Estimated by a model fitted to DFT

compound, space group, case, functional, remark, result
germanium, -, substitutional Mo impurity neighboring the H interstitial (Mo(Ge)–H(i)), ML-predicted hybrid DFT (HSE06), shallow levels aren't counted, transition level above valence band (+1/-1) 0.66 eV
θ-aluminium oxide, C2/m, "Ru(i) migration, +2 charge state", surrogate DFT (r2SCAN), -, migration barrier 1.24 eV
gallium antimonide, -, C on the Ga site neighboring the Fe interstitial (C(Ga)–Fe(i)), ML-hybrid DFT (HSE06), -, binding energy (positive if they attract) (C_Ga(0) + Fe_i(0) → C_Ga–Fe_i(0)) 0.46 eV
gallium(III) arsenide, -, Cl on the As site neighboring Se on the As site (Cl(As)–Se(As)), surrogate hybrid DFT (HSE06), shallow levels aren't counted, transition level below conduction band (+3/+1) 0.74 eV
m-zirconium oxide, -, Al on the Zr site neighboring Ni on the Zr site (Al(Zr)–Ni(Zr)), ML-estimated hybrid DFT (HSE06), shallow levels aren't counted, transition level above valence band (+1/0) 0.66 eV
2H-molybdenum(IV) sulfide, P63/mmc, Mn on the Mo site neighboring Ta on the Mo site (Mn(Mo)–Ta(Mo)), ML-estimated hybrid DFT (HSE06), -, binding energy (positive if they attract) (Fermi level at mid-gap) 0.03 eV
GeO2, P42/mnm, "Ar migration by the interstitial mechanism, rutile, charge +2", surrogate hybrid DFT (HSE06), -, migration barrier 0.99 eV
hafnon (hafnium orthosilicate), -, N on the O site neighboring Sr on the Hf site (N(O)–Sr(Hf)), ML-hybrid DFT (HSE06), shallow levels aren't counted, transition level above valence band (0/-1) 2.02 eV
monoclinic hafnium dioxide, P21/c, N on the O site neighboring Te on the O site (N(O)–Te(O)), ML-predicted hybrid DFT (HSE06), shallow levels aren't counted, transition level above valence band (+7/+5) 0.81 eV
InGaZnO4, P2/m, "Ba on In's site next to Ca on Zn's site, an ordered alloy", ML-predicted hybrid DFT (HSE06), -, binding energy (positive if they attract) (between neutral defects) 0.08 eV
wurtzite GaN, P63mc, "B on Ga's site next to interstitial vanadium (V, which isn't a vacancy)", surrogate hybrid DFT (HSE06), shallow levels aren't counted, transition level above valence band (+3/+2) 1.51 eV
silicon, -, Ni interstitial neighboring the vanadium interstitial, ML-predicted hybrid DFT (HSE06), shallow levels aren't counted, transition level below conduction band (+2/+1) 0.85 eV
2H-WSe2, P63/mmc, La on W's site next to Mg on W's site, surrogate hybrid DFT (HSE06), -, binding energy (positive if they attract) (La_W(+1) + Mg_W(0) → La_W–Mg_W(+1)) 1.7 eV
zinc-blende ZnS, F-43m, "W(i) migration, +2 charge state", ML-estimated DFT (r2SCAN), -, migration barrier 1.16 eV
4H-SiC, P63mc, Sb on C's site next to Si on C's site, ML-estimated hybrid DFT (HSE06), shallow levels aren't counted, transition level above valence band (+3/+2) 0.12 eV
BN, F-43m, La on B's site next to a vacancy of N, ML-hybrid DFT (HSE06), shallow levels aren't counted, transition level above valence band (+3/+2) 0.72 eV
aluminum nitride, -, Se on the N site neighboring the N vacancy (Se(N)–V(N)), surrogate hybrid DFT (HSE06), -, binding energy (positive if they attract) (Se_N(0) + v_N(-2) → Se_N–v_N(-2)) 1.98 eV
zinc-blende InP, F-43m, Al on In's site next to As on In's site, estimated hybrid DFT (HSE06), -, binding energy (positive if they attract) (Al_In(0) + As_In(+1) → Al_In–As_In(+1)) 0.02 eV
rutile SnO2, P42/mnm, In on Sn's site next to Mg on Sn's site, ML-predicted hybrid DFT (HSE06), shallow levels aren't counted, transition level below conduction band (-1/-2) 1.32 eV
zinc telluride, -, S on the Te site neighboring Ta on the Zn site (S(Te)–Ta(Zn)), ML-estimated hybrid DFT (HSE06), -, binding energy (positive if they attract) (Fermi level at the valence band's top) 0.26 eV
diamond (carbon), -, substitutional N impurity neighboring the Be interstitial (N(C)–Be(i)), surrogate hybrid DFT (HSE06), -, binding energy (positive if they attract) (Fermi level at mid-gap) 1.49 eV
ordered ferroelectric HZO, Pc, "Ar(i) migration, neutral", surrogate hybrid DFT (HSE06), -, migration barrier 1.43 eV
disilicon dinitride oxide, Cmc21, Cl interstitial neighboring the F interstitial (Cl(i)–F(i)), ML-predicted hybrid DFT (HSE06), -, binding energy (positive if they attract) (Cl_i(+1) + F_i(-1) → Cl_i–F_i(0)) 2.22 eV
rhombohedral LaAlO3, R-3c, Al on O's site next to In on Al's site, estimated hybrid DFT (HSE06), shallow levels aren't counted, transition level above valence band (0/-1) 3.59 eV
beta-gallia, C2/m, B on the Ga site neighboring Na on the Ga site (B(Ga)–Na(Ga)), estimated hybrid DFT (HSE06), -, binding energy (positive if they attract) (Fermi level at the conduction band's bottom) 0.48 eV
zinc-blende boron arsenide, -, C on the As site neighboring Mg on the B site (C(As)–Mg(B)), ML-estimated hybrid DFT (HSE06), -, binding energy (positive if they attract) (C_As(-1) + Mg_B(-1) → C_As–Mg_B(-2)) 0.2 eV
gallium(III) phosphide, -, Hf on the Ga site neighboring Zn on the Ga site (Hf(Ga)–Zn(Ga)), ML-estimated hybrid DFT (HSE06), -, binding energy (positive if they attract) (Fermi level at the conduction band's bottom) 0.39 eV
zinc(II) oxide, -, S on the O site neighboring Sn on the Zn site (S(O)–Sn(Zn)), ML-estimated hybrid DFT (HSE06), shallow levels aren't counted, transition level above valence band (+2/+1) 2.37 eV
cubic Sc2O3, Ia-3, Si on O's site next to interstitial Li, ML-hybrid DFT (HSE06), -, binding energy (positive if they attract) (Si_O(+2) + Li_i(+1) → Si_O–Li_i(+3)) -0.04 eV
cadmium telluride, -, "Ge(i) migration, +4 charge state", ML-DFT (r2SCAN), -, migration barrier 1.27 eV
bixbyite indium sesquioxide, -, Li on the In site neighboring Zn on the In site (Li(In)–Zn(In)), estimated hybrid DFT (HSE06), shallow levels aren't counted, transition level below conduction band (+2/+1) 2.58 eV
α-quartz silicon dioxide, P3221, As on the Si site neighboring P on the O site (As(Si)–P(O)), estimated hybrid DFT (HSE06), shallow levels aren't counted, transition level below conduction band (+1/0) 5.21 eV